Predictions of a model fitted to DFT for materials that may not exist (not simulated directly):

[ML-r2SCAN with HSE06 band edges] Sn₂CdMgP₄ (#82), Li atom occupying a Cd lattice site (Li(Cd)), growth conditions most conducive to defect formation (remark: further charges may be stable): formation energy with Fermi level in mid gap = 0.65 eV